Surrogate-model predictions for possibly hypothetical materials (not first-principles results)

* orthorhombic perovskite sodium uranate(V): ML-r2SCAN+U Poisson's ratio 0.265
* Ca2YNbO6 (C2/m): ML-r2SCAN meta-GGA Poisson's ratio 0.284
* Be3V4B18Mo2 (P21): ML-r2SCAN meta-GGA Poisson's ratio 0.158
* ZrTi₂Pt₂ (P4/mbm): ML-r2SCAN meta-GGA Poisson's ratio 0.349
* Sc₃Al₃SiNiMo (P3m1): ML-r2SCAN meta-GGA Poisson's ratio 0.234
* La2Ir4GeAs3 (P-4m2): ML-r2SCAN meta-GGA Poisson's ratio 0.332
* ScRh₂Cu (P3₂21): ML-r2SCAN meta-GGA Poisson's ratio 0.345
* Si₃N (R-3c): ML-r2SCAN meta-GGA Poisson's ratio 0.243
* La₆WO₁₂ (R-3): ML-r2SCAN meta-GGA Poisson's ratio 0.314
* Sr₂Ni₂Rh (Immm): ML-r2SCAN meta-GGA Poisson's ratio 0.307
* Np2ScS (R-3m): ML-r2SCAN+rVV10 Poisson's ratio 0.245
* PtFeF₆ (P-1): ML-r2SCAN+U Poisson's ratio 0.245
* Sc2Pd21P6 (Fm-3m): ML-r2SCAN meta-GGA Poisson's ratio 0.393
* NaBa₃Y(PO₄)₃F (P-3): ML-r2SCAN meta-GGA Poisson's ratio 0.295
* SrAg3Si (Pnc2): ML-r2SCAN meta-GGA Poisson's ratio 0.353
* Hf₄N₅ (I4/m): ML-r2SCAN meta-GGA Poisson's ratio 0.231
* TaRh (P4/mmm): ML-r2SCAN meta-GGA Poisson's ratio 0.348
* Tl₃Sc₂UTe₆ (C2/m): ML-r2SCAN meta-GGA Poisson's ratio 0.255
* TaCo2B3 (P-3m1): ML-r2SCAN meta-GGA Poisson's ratio 0.239
* LaGaSi₄B₄ (P6₃/mmc): ML-r2SCAN meta-GGA Poisson's ratio 0.207
* Y₃HfSb₄ (Cmmm): ML-r2SCAN+rVV10 Poisson's ratio 0.249
* BaMg₄V (Pmma): ML-r2SCAN meta-GGA Poisson's ratio 0.250
* La₄Cu₄BiO₅ (P1): ML-r2SCAN+rVV10 Poisson's ratio 0.324
* CaPt₂Au₆ (C2/m): ML-r2SCAN meta-GGA Poisson's ratio 0.394